# Machine-learning estimates for known or invented materials

compound, space group, system, theory, remark, result
Ba2AgGaO4, Pc, -, ML-GGA-PBEsol, -, K_0 73 GPa
Cd3AsTe2, P6_3mc, (21-30) surface plane, ML-r2SCAN+rVV10, -, work function 5.12 eV
Ag2HgThHf4O12, Immm, -, ML-r2SCANh, -, formation energy per atom -2.91 eV per atom
Li4La3Si6Ni2Pt4, P1, -, ML-r²SCAN, -, K_0 105 GPa
Ga10Si2O19, Cmc21, -, ML-HSE, -, predicted E_gap 4.25 eV
amorphous Al0.7Mg0.3O0.98N0.25/4H-SiC, -, -, ML-r2SCAN with hybrid band edges, a learned potential made the glass; this method failed a lab check, conduction-edge offset (Al0.7Mg0.3O0.98N0.25 minus 4H-SiC) 0.44 eV
amorphous Y2O3-doped SiO2 (14.3 mol% Y2O3), -, -, ML-r²SCAN, a learned potential made the glass, formation energy E_f -3.12 eV per atom
Y3MgZn, Cmce, -, ML-GGA-PBEsol, -, K_0 48.6 GPa